At the ML-r²SCAN with HSE06 band edges level, TiNi2Ga on Cd2SeTe(110) (remark: this method failed a lab check) shows an electron barrier height of -0.31 eV.

At the ML-r²SCAN with HSE06 band edges level, ErSi deposited on CdS(000-1) (remark: this method failed a lab check; 4f levels left out) shows an electron barrier height of 0.11 eV.

According to ML-r²SCAN with HSE06 band edges, YNi3 deposited on 6H-SiC(000-1) (remark: this method failed a lab check) has an electron barrier height of 1.15 eV.

According to ML-r²SCAN with HSE06 band edges, NbN deposited on Ge(111) (remark: this method failed a lab check) has an electron barrier height of 0.68 eV.

According to ML-r²SCAN with HSE06 band edges, Ti2Pd3 deposited on AlP(001) (remark: this method failed a lab check) has an electron barrier height of 0.69 eV.

At the ML-r²SCAN with HSE06 band edges level, ScNiSi deposited on Ga2AsSb(110) (remark: this method failed a lab check) shows an electron barrier height of -0.01 eV.

At the ML-r²SCAN with HSE06 band edges level, RuZn3 deposited on 4H-SiC(0001) (remark: this method failed a lab check) shows an electron barrier height of 1.51 eV.

At the ML-r²SCAN with HSE06 band edges level, TiTe deposited on 6H-SiC(0001) (remark: this method failed a lab check) shows an electron barrier height of 0.52 eV.

At the ML-r²SCAN with HSE06 band edges level, WN deposited on GaP(100) (remark: this method failed a lab check) shows an electron barrier height of 0.99 eV.

At the ML-r²SCAN with HSE06 band edges level, VCoSi on 3C-SiC(110) (remark: this method failed a lab check) shows an electron barrier height of 0.46 eV.

At the ML-r²SCAN with HSE06 band edges level, MoNi4 on Si(111), with segregated Pt (remark: this method failed a lab check) shows an electron barrier height of 0.67 eV.

According to ML-r²SCAN with HSE06 band edges, MgAg deposited on c-BN(001) (remark: this method failed a lab check) has an electron barrier height of 2.89 eV.